Learned estimates of DFT results for known or invented materials (not calculations).

| Crystal | Symmetry | Functional | ρ × λ (best axis) [×10⁻¹⁶ Ω m²] |
|---|---|---|---|
| Mn2ZnIn3Ga4 | P-4m2 | ML-r²SCAN | 14.8 |
| ZrCaGe2 | Pnma | ML-r²SCAN | 18.3 |
| La3In11 | Immm | ML-r²SCAN | 20.7 |
| NbCoNiPt | Pmmm, no. 47 | ML-r²SCAN | 22.3 |
| Sr₄Co₃Sn₈Ru₃Au₂ | Pmm2, no. 25 | ML-r²SCAN | 21.4 |
| SrLaSc₁₄Zn₁₁Ru₇ | I4̄, no. 82 | ML-r²SCAN | 23.8 |
| Ba6RhPd3 | P21/c | ML-r²SCAN | 39.9 |
| Ca₂Pd₄AlGa₃ | P4̄m2, no. 115 | ML-r²SCAN | 11.1 |
| Ba₂GaMg₃ | Cm, no. 8 | ML-r²SCAN | 23.4 |
| SrPt2 | P63/mmc | ML-r²SCAN | 19.5 |
| InGaCuAu17 | Fmm2 | ML-r²SCAN | 11.2 |
| In2IrPtV4 | Amm2 | ML-r²SCAN | 21.1 |